# Values estimated by a neural network for known or invented materials (not calculations)

monoclinic Al2Ho2Ge3 [C2/m, No. 12], Al and Ge on each other's sites, charge: 0 by ML-DFT-r2SCAN → energy cost of swapping two nearby atoms 1.31 eV
monoclinic Nb2SrO6, La atom occupying a Sr lattice site, under the most favorable growth conditions for the defect by ML-r2SCAN with HSE06 band edges (remark: further charges may be stable) → ΔH_f (E_F = E_VBM + E_g/2) -1.82 eV
Li5Y2Sc5Ge2Pt4 [P4/mmm], (112) surface by ML-DFT-r2SCAN → E_ads(H) from r2SCAN -1.02 eV
crystalline Nb3Re deposited on amorphous Al2O3 by ML-DFT-r2SCAN (remark: a learned potential made the glass; this method failed a lab check) → effective work function 4.06 eV
tetragonal ordered Mg2Ge0.5Si0.5 [P4/mmm, No. 123], T/K = 300 by ML-DFT-r2SCAN → isotope-pure lattice thermal conductivity (LTC) 8.6 W/m·K
Ca19Si7Tc3PtO41 [P1] by ML-DFT-r2SCAN → m_e* 20.2 mₑ
Te impurity in Co at T = 600 K by ML-DFT-r2SCAN → free energy of grain boundary segregation -0.85 eV
hexagonal IrPdAgO6 [P-62m, No. 189] by ML-DFT-r2SCAN → G-modulus 38.1 GPa
trigonal GaLi3N2 [P-3m1, No. 164] by ML-DFT-r2SCAN → estimated energy band gap 2.41 eV
monoclinic BiF3 [C2/m, No. 12] by ML-r2SCAN+rVV10 → m_e* 1.27 mₑ
monoclinic UNi2Tl2S4 [C2/m, No. 12] by ML-vdW-DF-cx → formation energy from the elements -0.78 eV/atom
triclinic Ni3Rb2SbO8 [P-1, No. 2] by ML-r2SCAN+U and HSE06 → static ε_r 8.6
Al11Ga3Fe7Sn18 [P1] by ML-DFT-r2SCAN → intraband plasma frequency 1.75 eV
monoclinic ThPbMg2S4 [P2/m, No. 10] by ML-DFT-HSE06 → estimated energy band gap 0.00 eV
Co71Zr12Si17 amorphous alloy by ML-DFT-r2SCAN (remark: a learned potential made the glass) → mass density 7.80 g cm⁻³
a-Ge30As17Se48S5 by ML-r2SCAN with HSE06's shift (remark: a learned potential made the glass; this method failed a lab check) → estimated E_g (Tauc) 1.33 eV